At the ML-r2SCAN+rVV10 level, the Mg(0001)/TaN-terminated Ta2N(10−11) interface (remark: this method failed a lab check) shows an ideal work of separation of 1.93 J/m2.

At the ML-r2SCAN+rVV10 level, the Pd(001)/B2O3(01−11) interface (remark: this method failed a lab check) shows an ideal work of separation of 0.51 J/m2.

According to ML-r2SCAN+rVV10, the Ce(001)/NbO(110) interface (remark: this method failed a lab check) has an ideal work of separation of 3.21 J/m2.

At the ML-r2SCAN+rVV10 level, Cr(110) on Si-ended W5Si3(110) (W5Si3 structure) (remark: this method failed a lab check) shows an ideal work of separation of 3.98 J/m2.

According to ML-r2SCAN+rVV10, the Tl(0001)/Sr2TiO4(001) interface (remark: this method failed a lab check) has an ideal work of separation of 0.56 J/m2.

According to ML-r2SCAN+rVV10, the Pt(111)/ThO2(111) interface (remark: this method failed a lab check) has an ideal work of separation of 1.32 J/m2.

At the ML-r2SCAN+rVV10 level, the Cu(111)/Nb-terminated Nb2AlC(0001) interface (remark: this method failed a lab check) shows an ideal work of separation of 4.31 J/m2.

According to ML-r2SCAN+rVV10, the RuAl(110)/Ti-terminated PbTiO3(100) interface (remark: this method failed a lab check) has an ideal work of separation of 1.73 J/m2.